Surrogate-model predictions

Compound	Method	Remark	Result
P63/mmc Pm(0001) on Cmcm ZrSi(111)	ML-r²SCAN+rVV10	-	work of separation per unit area 2.58 J/m2
PdCoO₂(0001) (R-3m) on an Al(110) (Fm-3m) substrate	ML-r²SCAN+rVV10	-	work of separation per unit area 4.94 J/m2
Pt(110) (Fm-3m) on a NbAs(101) (I4₁md) substrate	ML-r²SCAN+rVV10	-	work of separation per unit area 3.93 J/m2
Im-3m Mo(110) on I-43d Cu15Si4(110)	ML-r²SCAN+rVV10	-	work of separation per unit area 4.05 J/m2
CaMg₂Bi₂(0001) (P-3m1) on an AlF₃(0001) (R-3c) substrate	ML-r²SCAN+rVV10	-	work of separation per unit area 1.06 J/m2
ScS(100) (Fm-3m) on a NdSb(100) (Fm-3m) substrate	ML-r²SCAN+rVV10	-	work of separation per unit area 0.62 J/m2
PrMg₂(100) (Fd-3m) on an YbHg(110) (Pm-3m) substrate	ML-r²SCAN+rVV10	-	work of separation per unit area 1.83 J/m2
CaWO₄(001) (I4₁/a) on a BaSe(100) (Fm-3m) substrate	ML-r²SCAN+rVV10	-	work of separation per unit area 0.39 J/m2
MgF₂(110) (P4₂/mnm) on a MgH₂(110) (P4₂/mnm) substrate	ML-r²SCAN+rVV10	-	work of separation per unit area 1.59 J/m2
NbP(101) (I4₁md) on a ZrH₂(101) (I4/mmm) substrate	ML-r²SCAN+rVV10	-	work of separation per unit area 2.61 J/m2
Li(110) (Im-3m) on a SrS(100) (Fm-3m) substrate	ML-r²SCAN+rVV10	this method failed a lab check: work of separation	work of separation per unit area 0.49 J/m2
Nb₄O₅(201) (P4₂/nmc) on a Zr(10-11) (P6₃/mmc) substrate	ML-r²SCAN+rVV10	-	work of separation per unit area 3.19 J/m2
Ti(10-10) (P6₃/mmc) on a TiGa₃(101) (I4/mmm) substrate	ML-r²SCAN+rVV10	-	work of separation per unit area 4.17 J/m2
Mo₃Al₂C(100) (P4₁32) on a HgCdO₂(11-1) (C2/m) substrate	ML-r²SCAN+rVV10	this method failed a lab check: work of separation	work of separation per unit area 3.02 J/m2
MgTi₂O₅(110) (Cmcm) on an Y₂Ti₂O₇(100) (Fd-3m) substrate	ML-r²SCAN+rVV10	-	work of separation per unit area 1.23 J/m2
Ag(110) (Fm-3m) on a BaAgSb(0001) (P6₃/mmc) substrate	ML-r²SCAN+rVV10	this method failed a lab check: work of separation	work of separation per unit area 1.13 J/m2
FeCo(110) (Pm-3m) on a TaN(10-10) (P-62m) substrate	ML-r²SCAN+rVV10	-	work of separation per unit area 4.13 J/m2
ThGe(100) (Fm-3m) on a Ti₃SiC₂(10-12) (P6₃/mmc) substrate	ML-r²SCAN+rVV10	-	work of separation per unit area 2.36 J/m2
YCo₅(10-10) (P6/mmm) on a CrB(010) (Cmcm) substrate	ML-r²SCAN+rVV10	-	work of separation per unit area 4.67 J/m2
C2/m TaSb2(10-1) on Cmcm SrSn(010)	ML-r²SCAN+rVV10	-	work of separation per unit area 0.96 J/m2
P63/mmc Ti2InN(0001) on Fm-3m Rh2P(110)	ML-r²SCAN+rVV10	-	work of separation per unit area 4.74 J/m2
NiSb(0001) (P6₃/mmc) on a Ni₃Sn₄(20-1) (C2/m) substrate	ML-r²SCAN+rVV10	-	work of separation per unit area 2.91 J/m2
Al(100) (Fm-3m) on a TaSi₂(10-10) (P6₄22) substrate	ML-r²SCAN+rVV10	-	work of separation per unit area 2.67 J/m2
Ta(111) (Im-3m) on a Mg₂Sn(111) (Fm-3m) substrate	ML-r²SCAN+rVV10	this method failed a lab check: work of separation	work of separation per unit area 3.05 J/m2
NiS(11-20) (R3m) on a TiB₂(0001) (P6/mmm) substrate	ML-r²SCAN+rVV10	-	work of separation per unit area 4.49 J/m2
F-43m NiMnSb(100) on R-3 Ba2BiSbO6(01-12)	ML-r²SCAN+rVV10	this method failed a lab check: work of separation	work of separation per unit area 1.53 J/m2
LaMg₃(100) (Fm-3m) on a Ca₃Ti₂O₇(100) (Cmc2₁) substrate	ML-r²SCAN+rVV10	this method failed a lab check: work of separation	work of separation per unit area 1.53 J/m2
Ce(111)/Mo-terminated Mo₃Si(110) (A15 structure)	ML-r²SCAN+rVV10	this method has passed no lab check, and failed one on pairs that react	interface separation energy 3.76 J/m2
Zr(0001) (P6₃/mmc) on a Ta₂B(001) (I4/mcm) substrate	ML-r²SCAN+rVV10	-	work of separation per unit area 4.51 J/m2
Sr₃SiO(100) (Pnma) on an AlInAs₂(100) (P-4m2) [zincblende (110)] substrate	ML-r²SCAN+rVV10	-	work of separation per unit area 0.94 J/m2
Pm-3m NiAl(111) on Im-3m Li(100)	ML-r²SCAN+rVV10	-	work of separation per unit area 2.48 J/m2
Cmcm CaSO4(100) on R-3m CuRhO2(10-14)	ML-r²SCAN+rVV10	-	work of separation per unit area 0.32 J/m2